Surrogate-model predictions

With ML-HSE06 hybrid DFT, we obtain for a tellurium atom occupying a nitrogen lattice site complexed with a vacancy on the silicon sublattice in β-silicon nitride a pairing energy (isolated defects minus complex) for neutral pair from neutral constituents of 9.72 eV.
With surrogate HSE06 hybrid DFT, we obtain for interstitial Fe next to interstitial Mn in diamond cubic Si in Fd-3m (remark: shallow levels aren't counted) a (+/2+) CTL above the VBM of 0.34 eV.
Calculations on N on O's site next to Ta on Ga's site in beta-Ga2O3 in C2/m with estimated HSE06 hybrid DFT (remark: shallow levels aren't counted) yield a (2+/3+) CTL above the VBM of 0.97 eV.
With ML-r2SCAN meta-GGA, we obtain for vacancy-assisted diffusion of substitutional silver on zirconium sites in rock-salt zirconium mononitride a migration barrier of 3.36 eV.
Calculations on an indium atom occupying a zirconium lattice site complexed with a tungsten atom occupying a zirconium lattice site in ordered Hf0.5Zr0.5O2 in Pc (compositionally ordered alloy) with ML-predicted HSE06 hybrid DFT (remark: shallow levels aren't counted) yield a (+/2+) CTL above the VBM of 0.38 eV.
Calculations on a boron atom occupying a zirconium lattice site complexed with a tungsten atom occupying a zirconium lattice site in monoclinic zirconium oxide with estimated HSE06 hybrid DFT yield a pairing energy (isolated defects minus complex) for neutral pair from neutral constituents of 3.05 eV.
With ML-HSE06 hybrid DFT, we obtain for an iron atom occupying an aluminum lattice site complexed with a lithium interstitial defect in sapphire (aluminium oxide) (remark: shallow levels aren't counted) a (2−/−) CTL above the VBM of 8.04 eV.
Calculations on a silicon atom occupying an oxygen lattice site complexed with a fluorine interstitial defect in hafnium dioxide in Pca21 with ML-estimated HSE06 hybrid DFT yield a pairing energy (isolated defects minus complex) for (Si_O–F_i)′′′ formed from Si_O′′ + F_i′ of 0.36 eV.